{"compound": "Pb(111) on LiAlO2(100) (γ-LiAlO2 structure)", "method": "ML-r²SCAN+rVV10 with HSE06 band edges", "barrier height Φ_Bn [eV]": 2.32}
{"compound": "CuAu(101) on BaO-ended BaTiO3(001) (cubic perovskite structure)", "method": "ML-r²SCAN+rVV10 with HSE06 band edges", "barrier height Φ_Bn [eV]": 2.41}
{"compound": "film of tin (100) on yttrium orthoaluminate (100)", "method": "ML-r²SCAN+rVV10 with HSE06 band edges", "barrier height Φ_Bn [eV]": 3.18}
{"compound": "film of lead (001) on boron oxide (01−11)", "method": "ML-r²SCAN+rVV10 with HSE06 band edges", "barrier height Φ_Bn [eV]": 2.64}
{"compound": "film of nickel (111) on hafnium germanate (112)", "method": "ML-r²SCAN+rVV10 with HSE06 band edges", "barrier height Φ_Bn [eV]": 2.89}
{"compound": "film of CuZn (110) on TiO2-terminated strontium titanate (001)", "method": "ML-r²SCAN+rVV10 with HSE06 band edges", "barrier height Φ_Bn [eV]": 0.30}
{"compound": "film of rhodium (001) on BaO-terminated barium titanate (001)", "method": "ML-r²SCAN+rVV10 with HSE06 band edges", "barrier height Φ_Bn [eV]": 1.50}
{"compound": "film of nickel monoaluminide (110) on zirconium silicate (100)", "method": "ML-r²SCAN+rVV10 with HSE06 band edges", "barrier height Φ_Bn [eV]": 1.85}
{"compound": "film of iron (110) on lanthanum oxybromide (001)", "method": "ML-r²SCAN+rVV10 with HSE06 band edges", "barrier height Φ_Bn [eV]": 1.29}
{"compound": "film of sodium (110) on lithium phosphate (110)", "method": "ML-r²SCAN+rVV10 with HSE06 band edges", "barrier height Φ_Bn [eV]": 2.92}
{"compound": "Ni(001) on LaScO3(010) (orthorhombic perovskite structure)", "method": "ML-r²SCAN+rVV10 with HSE06 band edges", "barrier height Φ_Bn [eV]": 3.09}
{"compound": "film of titanium (0001) on yttrium orthoaluminate (001)", "method": "ML-r²SCAN+rVV10 with HSE06 band edges", "barrier height Φ_Bn [eV]": 2.54}